Formula & Symmetry & Method & Mean interband ε2 from 800 to 2500 nm \\
\hline
cubic Th$_4$PdGa$_{12}$ & No. 229 & ML-DFT (r2SCAN) & 57.9 \\
Sr2Pd3Ag & P63/mmc & ML-DFT (r2SCAN) & 27.7 \\
hexagonal ZrAl$_5$ & No. 182 & ML-DFT (r2SCAN) & 55.8 \\
La6CO2Cl3 & C2/m & ML-DFT (r2SCAN) & 23.6 \\